Neural-network predictions for known or invented materials (not first-principles results).

La3CrZn3Ge2 (P-62m) | ML-r²SCAN | single-crystal elastic constant C33 110 GPa
C$_{22}$H$_{27}$Cl$_2$NBa (C2, monoclinic) | ML-r2SCAN+rVV10 | single-crystal elastic constant C33 17 GPa
MnNb$_2$Se$_4$ (C2/m, monoclinic) | ML-r²SCAN | single-crystal elastic constant C33 156 GPa
Sr3Sn4 (Immm) | ML-r²SCAN | single-crystal elastic constant C33 75 GPa
Ta3Ba4 (R-3) | ML-r2SCAN+rVV10 | single-crystal elastic constant C33 41 GPa
Mo$_2$Sn (P4$_2$/mnm, tetragonal) | ML-r²SCAN | single-crystal elastic constant C33 333 GPa
CdAs$_2$S$_4$ (C2/m, monoclinic) | ML-r2SCAN+rVV10 | single-crystal elastic constant C33 31 GPa
YGa3P (P4mm) | ML-r²SCAN | single-crystal elastic constant C33 138 GPa
LaRhIn (P-62m, hexagonal) | ML-r²SCAN | single-crystal elastic constant C33 117 GPa
La2MgHgSe5 (Cmc21) | ML-r²SCAN | single-crystal elastic constant C33 89 GPa
BiTe3 (Cmcm) | ML-r2SCAN+rVV10 | single-crystal elastic constant C33 69 GPa
Y$_2$MgCu$_4$Ga$_3$ (P-4m2, tetragonal) | ML-r²SCAN | single-crystal elastic constant C33 126 GPa
Pr$_2$Al$_{14}$In$_3$Ni$_{27}$Ag$_{16}$ (Cm, monoclinic) | ML-r²SCAN | single-crystal elastic constant C33 199 GPa
ScCoAl$_2$ (Cmcm, orthorhombic) | ML-r²SCAN | single-crystal elastic constant C33 153 GPa
Hf$_2$PtIn (P4/mmm, tetragonal) | ML-r²SCAN | single-crystal elastic constant C33 195 GPa
Ti$_3$NiZn$_2$InAl$_2$ (Amm2, orthorhombic) | ML-r²SCAN | single-crystal elastic constant C33 204 GPa